Surrogate-model predictions

{"formula": "beta-gallium sesquioxide", "case": "Vac_Ga-Y_Ga pair", "xc": "surrogate HSE06", "E_b for E_F at midgap (positive = bound) [eV]": 0.44}
{"formula": "2H-MoS2", "sg": "P63/mmc", "case": "C on Mo's site next to N on S's site", "xc": "ML-estimated HSE06", "E_b for neutral pair from neutral constituents (positive = bound) [eV]": 0.31}
{"formula": "m-hafnium(IV) oxide", "case": "Re_Hf-Be_Hf pair", "xc": "estimated HSE06", "E_b for neutral pair from neutral constituents (positive = bound) [eV]": 4.82}
{"formula": "diamond cubic elemental silicon", "sg": "No. 227", "case": "O_i-La_Si pair", "xc": "surrogate HSE06", "E_b for neutral pair from neutral constituents (positive = bound) [eV]": 0.65}
{"formula": "zinc-blende gallium monophosphide", "case": "Li_i-Ta_Ga pair", "xc": "surrogate HSE06", "E_b for (Ta_Ga–Li_i)[0] from Ta_Ga[-1] + Li_i[+1] (positive = bound) [eV]": 0.63}
{"formula": "wurtzite gallium mononitride", "case": "Ga_i-Y_Ga pair", "xc": "ML-predicted HSE06", "E_b for E_F at the VBM (positive = bound) [eV]": 1}
{"formula": "bixbyite In2O3", "sg": "Ia-3", "case": "Mo on In's site next to interstitial Be", "xc": "estimated HSE06", "E_b for (Mo_In–Be_i)[+3] from Mo_In[+1] + Be_i[+2] (positive = bound) [eV]": -0.71}
{"formula": "hexagonal lanthanum sesquioxide", "sg": "No. 164", "case": "N_i-Ti_La pair", "xc": "ML-estimated HSE06", "E_b for neutral pair from neutral constituents (positive = bound) [eV]": 2.06}
{"formula": "HfZrO4", "sg": "Pc", "case": "Li on Hf's site next to Na on Zr's site, an ordered alloy", "xc": "ML-estimated HSE06", "E_b for (Li_Hf–Na_Zr)[-1] from Li_Hf[0] + Na_Zr[-1] (positive = bound) [eV]": 1.43}
{"formula": "2H-aluminium nitride", "case": "N_i-Mn_i pair", "xc": "ML-predicted HSE06", "E_b for (Mn_i–N_i)[+3] from Mn_i[+2] + N_i[+1] (positive = bound) [eV]": 0.45}
{"formula": "rhombohedral lanthanum aluminium oxide", "case": "Ti_La-Na_Al pair", "xc": "ML-HSE06", "E_b for E_F at the VBM (positive = bound) [eV]": 0.55}
{"formula": "diamond-cubic germanium", "sg": "No. 227", "case": "N_i-B_Ge pair", "xc": "ML-predicted HSE06", "E_b for neutral pair from neutral constituents (positive = bound) [eV]": 1.34}